- Hf₄SrBa₃Se₈ (space group I4̄m2): ML-DFT-HSE06 predicted electronic band gap 0.00 eV
- VAl₂Mn₃K₂Te₈ (space group Ima2): ML-DFT-HSE06 predicted electronic band gap 1.96 eV
- InKI₄ (space group R3c): ML-DFT-HSE06 predicted electronic band gap 3.37 eV
- ScAgTeS (space group P21): ML-DFT-HSE06 predicted electronic band gap 1.33 eV
- BiKSe₂ (space group I4̄m2): ML-DFT-HSE06 predicted electronic band gap 1.38 eV
- CrGaF6 (space group R-3): ML-DFT-HSE06 predicted electronic band gap 5.64 eV
- C₂AlGaO₆ (space group P2₁/c): ML-DFT-HSE06 predicted electronic band gap 5.96 eV
- Zn₂SrK₂H₈ (space group R3̄m): ML-DFT-HSE06 predicted electronic band gap 4.92 eV
- Sb₄Se₃Bi₂ (space group C2/m): ML-DFT-HSE06 predicted electronic band gap 0.00 eV
- BaCa2Ge3O9 (space group P-1): ML-DFT-HSE06 predicted electronic band gap 5.16 eV
- Cr₄Se₇O₂₄ (space group P1̄): ML-DFT-HSE06 predicted electronic band gap 3.66 eV
- Ag₂Al₂RbTlO₇ (space group Imm2): ML-DFT-HSE06 predicted electronic band gap 1.89 eV